Surrogate-model predictions

{"formula": "Pnma PtGe(011) on Pnma Cr3C(011)", "xc": "ML-predicted r²SCAN+rVV10", "work per unit area to separate the interface into two free surfaces [J m⁻²]": 3.29}
{"formula": "Th3N4(01-15) grown on CaIn2P2(0001)", "xc": "ML-predicted r²SCAN+rVV10", "work per unit area to separate the interface into two free surfaces [J m⁻²]": 1.45}
{"formula": "SrPd2(100) grown on Cu3NbS4(100)", "xc": "ML-predicted r²SCAN+rVV10", "remark": "this method failed a lab check: work of separation", "work per unit area to separate the interface into two free surfaces [J m⁻²]": 1.95}
{"formula": "tungsten carbide-type TaN(10−10)/CuZn(110) interface", "xc": "ML-predicted r²SCAN+rVV10", "remark": "this method has passed no lab check, and failed one on pairs that react", "reversible work per unit area to separate the interface into two free surfaces [J m⁻²]": 1.79}
{"formula": "Fm-3m Cu(111) on P-4m2 HgCdTe2(112) [zincblende (110)]", "xc": "ML-predicted r²SCAN+rVV10", "remark": "this method failed a lab check: work of separation", "work per unit area to separate the interface into two free surfaces [J m⁻²]": 1.25}
{"formula": "Nb(110) grown on LaZn(110)", "xc": "ML-predicted r²SCAN+rVV10", "work per unit area to separate the interface into two free surfaces [J m⁻²]": 2.73}
{"formula": "α-W(110) grown on CaPtF6(01-12)", "xc": "ML-predicted r²SCAN+rVV10", "remark": "this method failed a lab check: work of separation", "work per unit area to separate the interface into two free surfaces [J m⁻²]": 2.1}
{"formula": "Fm-3m Co2MnSn(111) on Cmcm YGe3(021)", "xc": "ML-predicted r²SCAN+rVV10", "work per unit area to separate the interface into two free surfaces [J m⁻²]": 3.55}
{"formula": "Cs(110) grown on Ag2BaSnS4(010)", "xc": "ML-predicted r²SCAN+rVV10", "remark": "this method failed a lab check: work of separation", "work per unit area to separate the interface into two free surfaces [J m⁻²]": 0.96}
{"formula": "TaC(100) grown on LaNbO4(110)", "xc": "ML-predicted r²SCAN+rVV10", "remark": "this method failed a lab check: work of separation", "work per unit area to separate the interface into two free surfaces [J m⁻²]": 1.01}
{"formula": "Hf(0001) grown on YMg(100)", "xc": "ML-predicted r²SCAN+rVV10", "work per unit area to separate the interface into two free surfaces [J m⁻²]": 2.61}
{"formula": "TbHg(110) grown on Ta2N(0001)", "xc": "ML-predicted r²SCAN+rVV10", "work per unit area to separate the interface into two free surfaces [J m⁻²]": 3.44}